## MgLiNa2Cl5 (Cmc2_1, orthorhombic)
ML-HSE06 hybrid DFT results
estimated E_gap: 6.47 eV

## H2MoO4 (Fd-3m, cubic)
ML-PBE0 results
estimated E_gap: 6.39 eV

## Li3CoMn2O6 (C2)
ML-HSE06 hybrid DFT results
estimated E_gap: 2.63 eV

## La4GdO7 (Cm)
ML-HSE06 hybrid DFT results
estimated E_gap: 1.14 eV

## MoPbF6 (P312)
ML-HSE06 hybrid DFT results
estimated E_gap: 2.38 eV

## GaMg2LiS4 (Pmn2_1, orthorhombic)
ML-HSE06 hybrid DFT results
estimated E_gap: 4.38 eV

## H15C8SBrN12 (P21/c)
ML-HSE06 hybrid DFT results
estimated E_gap: 4.22 eV

## Pb3CaSe4 (Cmmm)
ML-HSE06 hybrid DFT results
estimated E_gap: 0.96 eV